Estimates, from a fitted model

Columns: ML-estimated energy of formation [eV/atom]; ML-estimated volume per atom [Å³]
BaNp6O16 -3.4 14.6
PuH8O8 -1.3 9.4
PuNF -2.7 14.1
U2Ta2GeH4O15 -2.5 13.1
O4CaU -3.4 13.3
ThSi4 (#63) -0.34 18.7
SrPuO3 -3.4 15.5
AmZrGa3 -0.68 19.8
At2Br -0.11 41
Th2Cd -0.16 30
Y2.99Th0.01Fe5O12 -2.6 11.8
Ac2H2NCl -1.5 19.2
AcH2 -0.69 16.8
LiPaO3 (#221) -3.4 13.1
U1.61Ge1.39O6 -2.9 12.7
U1.01Ti1.99O6 (#12) -3.4 12.5
Sn13U -0.13 27
UAl2 -0.31 19.9
ThGe3 -0.53 21
ThNb2 (Fd-3m) -0.01 23
ThP5 -0.65 21
La2S9U2 -1.9 22
Rb2PoI6 -0.9 44
Pu2S3 -2.1 22
Ca5U3Te2O18 -3.0 15.0
Sm0.75Th0.25C0.99 (#225) -0.49 18.5
UIn -0.17 25
Th4Pb -0.27 32
CsUCdSb3 -0.53 34